Estimates, from a fitted model

For each compound: ML-estimated bandgap [electron-volts]; ML-estimated coefficient of linear thermal expansion [10⁻⁶/K]; ML-estimated total thermal conductivity [W/m·K]; ML-estimated static permittivity
SnH5CI2.13Br0.87N2 is 1.79 27.6 1.1 7.0
AlAs0.9934P0.0066 is 2.17 4.3 58 10
Ho0.5Er0.5NbO4 is 4.75 8.5 2.5 19
Li3ZnB5O10 is 4.69 17.3 2.9 6.6
cobalt lead selenide Co3PbSe5 is 0.29 13.4 1.5 22
terbium indium sulfide TbInS3 is 1.73 12.2 1.2 19
RbCdAsS3 is 2.51 21.3 0.74 10
Mg3BeZnTe2Se3 is 3.11 7.0 2.2 8
Ga4Bi0.8Sb1.2O9 is 3.07 8.9 2.3 16
Sc0.25Ti0.75SbPd is 0.32 12.1 2.7 27
GeS0.2Se0.8 is 1.25 14.3 1.4 22
Ba2SnSe2S2 is 2.25 13.8 0.9 12
KSrP0.94As0.06S4 is 3.68 23.2 1.2 9
La2Te2O7 is 3.81 12.8 1.8 16
KGaGeS4 is 3.32 18.8 1.6 7.9
lead manganese bromide Pb0.95Mn0.05Br2 is 3.50 29.2 0.49 28